compound & symmetry & case & theory & remark & result \\
\hline
rhombohedral Sb$_2$Te$_3$(0001)/tetragonal InGaAs$_2$(100) [zincblende (110)] heterojunction & - & - & ML-r2SCAN+rVV10 with HSE06 band edges & - & valence offset (film less substrate) -0.05 eV \\
Ga$_7$YSb$_8$ & F$\bar{4}$3m & Co substituting for Sb ($\mathrm{Co_{Sb}}$) & ML-HSE & further charges may be stable & transition level above valence band (+1/0) 0.01 eV \\
K2Dy4As4Se9 & C2/m & - & ML-HSE & 4f levels left out & predicted band gap 0.86 eV \\
Li$_2$YbSnO$_4$ & Imm2 & - & ML-r²SCAN & - & predicted band gap 0.00 eV \\
PbSn0.25Ti0.75O3/PbTiO3 on BiScO3(001) & - & - & an ML model of a dielectric-dependent hybrid+SOC & this method failed a lab check & hole barrier from the first layer into the second -0.20 eV \\
YHfAs2 & R-3m & - & ML-r²SCAN & - & plasma frequency 4.95 eV \\
Ba3Ge3As6PbS3 & Pmc21 & - & ML-r2SCAN+rVV10 & - & mean electron mass 0.46 m_e \\
ZrNi$_3$/H-terminated diamond(111) Schottky contact & - & - & ML-r2SCAN with HSE06 band edges & this method failed a lab check & electron barrier 4.20 eV \\